A fitted model's guesses for possibly hypothetical materials (not first-principles results)

## Nb9GaP2O27 (Cmm2)
ML-r²SCAN results
remark: without LO-TO splitting
highest optical phonon frequency at Γ: 1048 cm^-1

## Pnma Ba3GeO(010) on Pm-3m SrTiO3(110)
ML-r2SCAN+rVV10 with HSE06 band edges results
VBO (film − the substrate): 3.27 eV